Machine-learning estimates, not calculations

compound & functional & remark & work per unit area to separate the interface into two free surfaces [J m-2] \\
\hline
MnF₂(110) covered by OsSb₂(101) & ML-predicted r²SCAN+rVV10 & - & 0.73 \\
YCrO₃(001) covered by Ga₂AsP(112) [zincblende (110)] & ML-predicted r²SCAN+rVV10 & - & 1.61 \\
Ir₃Si₄(100) covered by LaCu₂(0001) & ML-predicted r²SCAN+rVV10 & - & 3.17 \\
Pna21 ZnSiN2(100) on Pnna BiTaO4(110) & ML-predicted r²SCAN+rVV10 & - & 1.55 \\
V₂GaC(0001) covered by Nb₅Ge₃(101) & ML-predicted r²SCAN+rVV10 & - & 4.74 \\
RuO₂(110) covered by TaN(11-20) (P-62m) & ML-predicted r²SCAN+rVV10 & - & 1.36 \\
P63mc BeO(11-20) on Pnma BaCu2Se2(101) & ML-predicted r²SCAN+rVV10 & - & 0.45 \\
AlF₃(01-12) covered by LiOH(001) & ML-predicted r²SCAN+rVV10 & - & 0.19 \\
MgS(100) covered by Mo(110) & ML-predicted r²SCAN+rVV10 & this method failed a lab check: work of separation & 1.53 \\
B(01-12) covered by TaC(100) & ML-predicted r²SCAN+rVV10 & this method failed a lab check: work of separation & 2.35 \\
RbO(001) covered by Co₂B(101) & ML-predicted r²SCAN+rVV10 & this method failed a lab check: work of separation & 0.44 \\
tetragonal YSi₂(001) covered by Ta₃S₂(010) & ML-predicted r²SCAN+rVV10 & - & 0.45 \\